These calculated values have been blurred a little, so none is exact.

Based on approximate DFT (r2SCAN), the (0/1+) defect level above the top of the valence band for Ti on Hf's site next to a vacancy of Hf in HfSiO4 (I41/amd) (remark: the host may rearrange around Ti_Hf–v_Hf(+1)) is estimated at 0.08 eV.
Approximate hybrid DFT (HSE06) | the complex formed by interstitial O and Si substituting for Al (O_i–Si_Al) in α-aluminum(III) oxide | (1+/2+) defect level above the top of the valence band | about 0.77 eV
We consider the complex formed by substitutional B and substitutional B (B_C–B_C) in carbon (Fd-3m, No. 227), for which the approximate DFT (r2SCAN) (2-/1-) defect level above the top of the valence band is about 2.0 eV.
When P on Si's site next to Si on Hf's site in HfSiO4 (I41/amd) (remark: P_Si–Si_Hf(-4) may not be converged; the host may rearrange around P_Si–Si_Hf(-4)) is treated with approximate PBE0, the (4-/1-) defect level above the top of the valence band is about 7.0 eV.
Evaluating the (2-/0) defect level above the top of the valence band for the complex formed by Ga substituting for Sn and Ga substituting for Sn (Ga_Sn–Ga_Sn) in α-tin(II) oxide (P4/nmm, No. 129) with approximate hybrid DFT (HSE06) gives about 0.7 eV.
For reference, the approximate DFT (r2SCAN) (2-/0) defect level above the top of the valence band for an oxygen divacancy (V_O–V_O) in hafnon (hafnium(IV) silicate) is about 5.48 eV.
We report the approximate hybrid DFT (HSE06) (2-/1-) defect level above the top of the valence band for the complex formed by Be substituting for Si and B substituting for Si (Be_Si–B_Si) in 4H-carborundum as 1.0 eV.
The short answer is that the approximate DFT (r2SCAN) (4-/2-) defect level above the top of the valence band for the complex formed by interstitial O and interstitial O (O_i–O_i) in hexagonal lanthanum sesquioxide (P-3m1, No. 164) is 1.5 eV.
This section concerns Lu on Hf's site next to a vacancy of O in monoclinic HfO2 (P21/c) (remark: at or just beyond a band edge in HSE06), whose (3-/2-) defect level above the top of the valence band in approximate PBE0 is 6.24 eV.
Approximate DFT (r2SCAN) puts the (0/1+) defect level above the top of the valence band for Li on Al's site next to Mg on Al's site in wurtzite AlN (P63mc) at 0.04 eV.
In the case of the complex formed by N substituting for O and Ga substituting for Al (N_O–Ga_Al) in theta-aluminum(III) oxide (C2/m, No. 12), the (0/1+) defect level above the top of the valence band from approximate hybrid DFT (HSE06) is about 0.87 eV.
As for the complex formed by a vacancy on the O sublattice and C substituting for O (V_O–C_O) in monoclinic hafnium(IV) oxide, the (1-/0) defect level above the top of the valence band with approximate hybrid DFT (HSE06) comes out at about 3.94 eV.
Approximate DFT (r2SCAN) | La substituting for Ca (La_Ca) in fluorite calcium difluoride (remark: the host may rearrange around La_Ca(-1); the host may rearrange around La_Ca(-2); some electrons of La_Ca(-2) may be the host's own; a lower state of La_Ca(-2) may be missing) | (2-/1-) defect level above the top of the valence band | 7.83 eV
In this work, the (0/1+) defect level above the top of the valence band for the complex formed by a vacancy on the B sublattice and C substituting for B (V_B–C_B) in boron nitride (F-43m, No. 216) at the approximate PBE0 level is 1.76 eV.
Approximate hybrid DFT (HSE06) (1-/1+) defect level above the top of the valence band for the complex formed by Sn substituting for Si and As substituting for Si (Sn_Si–As_Si) in α-quartz silicon(IV) oxide (remark: the host may rearrange around As_Si–Sn_Si(-1)): about 4.51 eV.
For C on Al's site next to La on Al's site in α-Al2O3 (R-3c) (remark: C_Al–La_Al(-3) has rearranged away from the named sites; C_Al–La_Al(-4) has rearranged away from the named sites; the host may rearrange around C_Al–La_Al(-4); C_Al–La_Al(-4) may not be converged), the (4-/3-) defect level above the top of the valence band expected from approximate hybrid DFT (HSE06) is about 6.8 eV.
If you need the (0/1+) defect level above the top of the valence band for the complex formed by Ta substituting for Zr and Cl substituting for O (Ta_Zr–Cl_O) in baddeleyite (zirconium(IV) oxide), approximate PBE0 gives 4.99 eV.
Approximate hybrid DFT (HSE06) (0/2+) defect level above the top of the valence band for the complex formed by F substituting for O and Cl substituting for O (F_O–Cl_O) in α-aluminum(III) oxide (R-3c, No. 167): about 6.41 eV.
